Values estimated by a neural network (not simulated directly).

[ML-DD-RSH-CAM] Cd2 Ni2 Se6 Si1 Zn1 [R3], gallium-for-silicon substitution (remark: further charges may be stable): charge-state transition level (0/−) referenced to the VBM = 0.7 eV
[ML-r²SCAN with HSE06 band edges] Al3 Ba1 Ga3 O10 [Pnnm], magnesium-for-aluminum substitution (remark: further charges may be stable): charge-state transition level (0/−) referenced to the VBM = 1.8 eV
[ML-HSE06] C7H8O2S2 [P21/c], cobalt-for-hydrogen substitution (remark: further charges may be stable): charge-state transition level (0/−) referenced to the VBM = 2.7 eV
[ML-HSE06] Mg2 O7 V2 [P-1], silicon-for-vanadium substitution (remark: further charges may be stable): charge-state transition level (0/−) referenced to the VBM = 1.3 eV
[ML-HSE06] Na2 S12 Zn11 [P-4m2], aluminum-for-zinc substitution (remark: further charges may be stable): charge-state transition level (0/−) referenced to the VBM = 3.3 eV
[ML-DD-RSH-CAM] CdZnSiTe4 [R-3], Te vacancy (remark: further charges may be stable): charge-state transition level (0/−) referenced to the VBM = 1.7 eV
[ML-r²SCAN with HSE06 band edges] Ca1 Ga2 S2 Se2 [Cccm], tungsten-for-gallium substitution (remark: further charges may be stable): charge-state transition level (0/−) referenced to the VBM = 2.7 eV
[ML-r²SCAN+rVV10 with HSE06 band edges] Cd1 Mg2 Te5 Zn2 [I-4m2], lithium-for-cadmium substitution (remark: further charges may be stable): charge-state transition level (0/−) referenced to the VBM = 0.2 eV
[ML-r²SCAN with HSE06 band edges] Al1 Sb1 [P-421m], tin-for-antimony substitution (remark: further charges may be stable): charge-state transition level (0/−) referenced to the VBM = 0.2 eV
[ML-HSE06] Ba1 Mg3 N4 Ti1 [I41/a], potassium-for-barium substitution (remark: further charges may be stable): charge-state transition level (0/−) referenced to the VBM = 0.3 eV
[ML-DD-RSH-CAM] Al1 La3 O6 [Cmc21], magnesium-for-aluminum substitution (remark: further charges may be stable): charge-state transition level (0/−) referenced to the VBM = 1.9 eV
[ML-r²SCAN+rVV10 with HSE06 band edges] In3 Sc2 Se6 Y1 [C2/m], lanthanum-for-yttrium substitution (remark: further charges may be stable): charge-state transition level (0/−) referenced to the VBM = 0.8 eV
[ML-r²SCAN with HSE06 band edges] La3AgGeS7 [P63], S on Ge's site (remark: further charges may be stable): charge-state transition level (0/−) referenced to the VBM = 1.7 eV
[ML-r²SCAN with HSE06 band edges] KHg2AlTe4 [P3121], Mn on Te's site (remark: further charges may be stable): charge-state transition level (0/−) referenced to the VBM = 1.0 eV
[ML-r²SCAN with HSE06 band edges] Cs1 F2 H4 N1 [Pnma], oxygen-for-fluorine substitution (remark: further charges may be stable): charge-state transition level (0/−) referenced to the VBM = 4.0 eV
[ML-DD-RSH-CAM] As1 In1 O4 [Cmcm], fluorine-for-oxygen substitution (remark: further charges may be stable): charge-state transition level (0/−) referenced to the VBM = 4.8 eV